Estimates, from a fitted model

Columns: ML-estimated modulus of elasticity [GPa]; ML-estimated enthalpy of formation [eV/atom]; ML-estimated Debye characteristic temperature [K]
Fe<sub>2.7</sub>V<sub>0.3</sub>Ge | 180 -0.14 403
SPdV | 130 -0.71 292
Al<sub>0.88</sub>Ta<sub>0.08</sub>Co<sub>2.128</sub>Au<sub>0.912</sub> | 180 -0.23 323
ZrZnSb<sub>2</sub>Ni<sub>2</sub> | 130 -0.60 310
neodymium pyrogermanate | 150 -2.90 435
O<sub>3</sub>SbN | 71 -0.87 296
Ta<sub>3.04</sub>Te<sub>9.96</sub> | 56 -0.34 167
H<sub>6</sub>V<sub>4</sub>In<sub>7</sub>N<sub>3</sub> | 100 -0.23 291
Ce<sub>3</sub>Er<sub>4</sub>Si<sub>6</sub> | 120 -0.82 286
Mn2RuC | 240 -0.10 442
TiWCo | 240 -0.20 372
GaFe<sub>2.25</sub>B<sub>0.75</sub>N | 240 -0.35 465
BeC | 380 -0.10 1232
Co<sub>0.97</sub>Fe<sub>0.03</sub> | 210 0.00 455
Zr<sub>0.98</sub>Nb<sub>0.02</sub>C<sub>0.97</sub> | 400 -1.07 703
CrRhNi | 250 -0.07 435
Zr<sub>1.4</sub>Hf<sub>0.6</sub>SnC | 210 -0.87 382
MgTi<sub>9</sub>Ge<sub>3</sub>B<sub>2</sub>C<sub>8</sub> | 300 -0.77 698
Rb2SbBr5 | 16 -1.32 131
Ag<sub>6</sub>Rh<sub>16</sub>Si<sub>7</sub> (Fm-3m, #225) | 210 -0.51 333
Mg<sub>3</sub>Sb<sub>1.5</sub>Bi<sub>0.4753</sub>La<sub>0.0147</sub>Te<sub>0.01</sub> (P-3m1, #164) | 39 -0.47 206
NaTmSiO<sub>4</sub> | 130 -3.32 481
lanthanum orthoantimonate | 130 -2.67 384
Al<sub>7</sub>Cr<sub>6</sub>Ni<sub>16</sub> | 180 -0.30 380